non-crystalline ScTiWBaOx (Sc:Ti:W:Ba = 50:24:16:10) by ML-DFT (r2SCAN) (remark: a learned potential made the glass) -> static dielectric constant 19.4
amorphous Si87Ta13 oxynitride with 45% N by ML-DFT (r2SCAN) (remark: a learned potential made the glass) -> static dielectric constant 7.44
non-crystalline NbLaOx (Nb:La = 56:44) by ML-DFT (r2SCAN) (remark: a learned potential made the glass) -> static dielectric constant 22.6
amorphous H39B26N32C3 at 2.007 g/cm³ by ML-DFT (r2SCAN) (remark: a learned potential made the glass) -> static dielectric constant 5.34